Predictions of a model fitted to DFT for known or invented materials (not calculations)

With an ML model of the study of adsorption in HSE06+D4 (starting from r2SCAN's structures), we obtain for the (10-11) surface plane of Fe<sub>6</sub>Cu<sub>2</sub>Al (R-3, #148) a ΔE<sub>ads</sub>(CO) at the HSE06-D4 level of -2.01 eV. Calculations on the (001) surface plane of Sr<sub>2</sub>PdAg<sub>3</sub>Zn<sub>4</sub> (P-4m2, #115) with ML-r2SCAN meta-GGA yield a hydrogen adsorption energy calculated with the r²SCAN functional of -0.19 eV. Calculations on the (01-11) surface of InAl3Te6 (P31) with ML-RPBE yield an E<sub>ads</sub>(H) from RPBE of 0.32 eV. Calculations on the (102) surface plane of Ag<sub>2</sub>HgSbS<sub>4</sub> (I-42m, #121) with ML-RPBE yield a ΔE<sub>ads</sub>(CO) at the RPBE level of -0.13 eV. Calculations on the (0001) surface plane of Pd<sub>3</sub>Mg<sub>2</sub>S<sub>2</sub> (R-3m, #166) with ML-r2SCAN meta-GGA yield a hydrogen adsorption energy calculated with the r²SCAN functional of -0.14 eV. With an ML model of the study of adsorption in HSE06 (starting from r2SCAN's structures), we obtain for the (110) surface of InBi (F-43m) a HSE06 adsorption energy of H of 0.78 eV. Calculations on the (10-11) surface plane of WFeB<sub>4</sub> (P-6m2, #187) with an ML model of the study of adsorption in HSE06+D4 (starting from r2SCAN+rVV10's structures) yield an E<sub>ads</sub>(S) from HSE06+D4 of -2.40 eV. With ML-RPBE, we obtain for the (11-22) surface plane of Rh<sub>2</sub>NbAl (P-6m2, #187) an E<sub>ads</sub>(S) from RPBE of -2.35 eV. With ML-RPBE, we obtain for the (100) surface of CoCu3Al4 (C2/m) an E<sub>ads</sub>(N) from RPBE of -0.12 eV. Calculations on the (0001) surface plane of copper monoselenide (CuSe) (R-3m, #166) with ML-r2SCAN meta-GGA yield an oxygen adsorption energy calculated with the r²SCAN functional of 2.26 eV. Calculations on the (102) surface plane of CuZnGa (Pnma, #62) with ML-RPBE yield an E<sub>ads</sub>(H) from RPBE of 0.19 eV. With ML-r2SCAN meta-GGA, we obtain for the (110) surface of Rh2MnSn (Fm-3m) a hydrogen adsorption energy calculated with the r²SCAN functional of -0.72 eV. With an ML model of the study of adsorption in HSE06 (starting from r2SCAN's structures), we obtain for the (112) surface of Pr4Ge2O (I4/mmm) a ΔE<sub>ads</sub>(NH<sub>3</sub>) at the HSE06 level of -1.03 eV. Calculations on the (001) surface plane of MgCu<sub>3</sub>Ge<sub>2</sub> (P4/mmm, #123) with an ML model of the study of adsorption in HSE06+D4 (starting from r2SCAN's structures) yield an E<sub>ads</sub>(H) from HSE06+D4 of 0.06 eV. With ML-RPBE, we obtain for the (010) surface plane of Nb<sub>3</sub>S<sub>5</sub> (P1, #1) an E<sub>ads</sub>(O) from RPBE of -0.77 eV. Calculations on the (0001) surface plane of TaZr (R-3m, #166) with ML-RPBE yield an E<sub>ads</sub>(O) from RPBE of -2.79 eV.